A fitted model's guesses for possibly hypothetical materials (not first-principles results)

ML-r2SCAN+rVV10 run on monoclinic RbBa3I6 (P21/m, monoclinic) finished: shear modulus = 7.0 GPa
ML-DFT-r2SCAN run on tetragonal Sc6Ta2Ni3O20 (I4/mcm, tetragonal) finished: shear modulus = 105 GPa
ML-DFT-r2SCAN run on ThCo2SiSn (Fm-3m) finished: shear modulus = 59 GPa
ML-DFT-r2SCAN run on CoGa(BO3)2 (R-3) finished: shear modulus = 136 GPa